Estimates, from a fitted model

# ML-estimated volume per atom [Å³ per atom]; ML-estimated highest optical phonon frequency [cm⁻¹]; ML-estimated Debye temperature [K]
CrCuP = 12.8 399 358
Mo2SbSe8Ti16 = 17.4 343 350
FOPr = 15.2 439 385
Be4C6Li6O19 = 9.6 1589 562
Yb3Si9B36C = 10.2 1128 805
LiSr2CN2Cl3 = 19.3 1600 266
Br5O7 = 18.4 770 180
KLi2N = 17.3 660 371